# Learned estimates of DFT results

compound  method  remark  result
amorphous Al0.9Zn0.1O1.45 in contact with monolayer WS2  ML-r²SCAN with hybrid band edges  a learned potential made the glass; this method failed a lab check  conduction band offset (Al0.9Zn0.1O1.45 relative to WS2) 1.63 eV
amorphous Al0.9Pr0.1O1.5 on Ge  ML-r²SCAN with hybrid band edges  a learned potential made the glass; this method failed a lab check; 4f levels left out  conduction band offset (Al0.9Pr0.1O1.5 relative to Ge) 2.87 eV
amorphous Ti0.9Ce0.1O1.95 in contact with GaN  ML-r²SCAN with hybrid band edges  a learned potential made the glass; this method failed a lab check  conduction band offset (Ti0.9Ce0.1O1.95 relative to GaN) 0.51 eV
amorphous Sc0.6Nb0.4O1.9 in contact with GaAs  ML-r²SCAN with hybrid band edges  a learned potential made the glass; this method failed a lab check  conduction band offset (Sc0.6Nb0.4O1.9 relative to GaAs) 1.16 eV
amorphous Si0.9Y0.1O1.95 in contact with Ga2AsP  ML-r²SCAN with hybrid band edges  a learned potential made the glass; this method failed a lab check  conduction band offset (Si0.9Y0.1O1.95 relative to Ga2AsP) 3.28 eV
amorphous La0.9Rh0.1O0.91N0.39 in contact with 4H-SiC  ML-r²SCAN with hybrid band edges  a learned potential made the glass; this method failed a lab check  conduction band offset (La0.9Rh0.1O0.91N0.39 relative to 4H-SiC) -0.40 eV
amorphous Ga0.8Si0.2O1.6 in contact with GaAs  ML-r²SCAN with hybrid band edges  a learned potential made the glass; this method failed a lab check  conduction band offset (Ga0.8Si0.2O1.6 relative to GaAs) 0.41 eV
amorphous Mg0.7Dy0.3O1.15 on GaN  ML-r²SCAN with hybrid band edges  a learned potential made the glass; this method failed a lab check; 4f levels left out  conduction band offset (Mg0.7Dy0.3O1.15 relative to GaN) 1.03 eV